Rough figures, taken from calculations and perturbed at random

- Si3N4 (P63/m), S migration by the interstitial mechanism, β-phase, charge 0: approximate HSE06 hybrid DFT E<sub>mig</sub> along [0 0 1] 1.04 eV
- cuprite Cu<sub>2</sub>O (Pn-3m), interstitial P (P<sub>i</sub>) diffusion, q = -1: approximate r2SCAN meta-GGA (remark: 1 of the search's elastic bands or relaxations gave no result, which could hide a lower path; In r2SCAN the search met a form with two or more host atoms on other elements' sites, 1.6 eV under the path's top; The lowest form's or the saddle's largest moves, in the smaller cell and then in HSE06, add up to over 0.8 Å, so HSE06's value is less sure) 3D migration energy barrier E<sub>m</sub> 1.82 eV
- m-HfO<sub>2</sub>, nearest-neighbor N<sub>O</sub>–Ti<sub>Hf</sub> pair: approximate HSE06 hybrid DFT (remark: the host may rearrange around N_O–Ti_Hf(+5); N_O(+5) may not be converged) pair binding energy (energy released on pairing) for N<sub>O</sub> (q = +5) + Ti<sub>Hf</sub> (q = 0) → (N<sub>O</sub>-Ti<sub>Hf</sub>) (q = +5) 1.01 eV
- cubic diamond (C), nearest-neighbor Be<sub>C</sub>–H<sub>i</sub> pair: approximate HSE06 hybrid DFT (remark: at or just beyond a band edge in HSE06) (0/+) thermodynamic transition level below the conduction band edge 5.38 eV
- HfO<sub>4</sub>Si (I4<sub>1</sub>/amd), nearest-neighbor P<sub>Si</sub>–V<sub>Si</sub> pair: approximate HSE06 hybrid DFT (remark: P_Si–v_Si(-3) may not be converged; P_Si–v_Si can rearrange into a lower defect; v_Si(-4) may not be converged; v_Si can rearrange into a lower defect) pair binding energy (energy released on pairing) for P<sub>Si</sub> (q = +1) + V<sub>Si</sub> (q = -4) → (P<sub>Si</sub>-V<sub>Si</sub>) (q = -3) 0.9 eV
- α-quartz O<sub>2</sub>Si, nearest-neighbor Ga<sub>Si</sub>–Sn<sub>Si</sub> pair: approximate HSE06 hybrid DFT (remark: the host may rearrange around Ga_Si–Sn_Si(+1)) (0/+) thermodynamic transition level above the valence band edge 0.1 eV
- molybdenite (MoS<sub>2</sub>) (P6<sub>3</sub>/mmc), nearest-neighbor C<sub>S</sub>–Se<sub>S</sub> pair: approximate HSE06 hybrid DFT (remark: C_S–Se_S(-1) has its parts in two layers) (−/0) thermodynamic transition level above the valence band edge 0.47 eV
- GaN, nearest-neighbor F<sub>N</sub>–F<sub>N</sub> pair: approximate HSE06 hybrid DFT pair binding energy (energy released on pairing) for F<sub>N</sub> (q = +2) + F<sub>N</sub> (q = +2) → (F<sub>N</sub>-F<sub>N</sub>) (q = +4) -1.34 eV
- hexagonal La<sub>2</sub>O<sub>3</sub> (P-3m1), nearest-neighbor N<sub>O</sub>–V<sub>O</sub> pair: approximate HSE06 hybrid DFT (remark: N_O–v_O(+6) has rearranged away from the named sites; N_O–v_O(+6) may not be converged; a level of N_O–v_O may be missing) (4+/6+) thermodynamic transition level above the valence band edge 1.64 eV
- 4H-CSi, nearest-neighbor F<sub>C</sub>–N<sub>C</sub> pair: approximate HSE06 hybrid DFT (remark: F_C–N_C(+4) may not be converged) (2+/4+) thermodynamic transition level above the valence band edge 0.27 eV
- MgO (Fm-3m), vacancy of Mg next to a vacancy of Mg: approximate HSE06 hybrid DFT pair binding energy (energy released on pairing) for V<sub>Mg</sub> (q = -1) + V<sub>Mg</sub> (q = -1) → (V<sub>Mg</sub>-V<sub>Mg</sub>) (q = -2) 0.84 eV
- fluorite CaF<sub>2</sub>, nearest-neighbor Y<sub>Ca</sub>–Y<sub>Ca</sub> pair: approximate HSE06 hybrid DFT (remark: the host may rearrange around Y_Ca–Y_Ca(-1); the host may rearrange around Y_Ca–Y_Ca(-2)) (2−/−) thermodynamic transition level below the conduction band edge 0.23 eV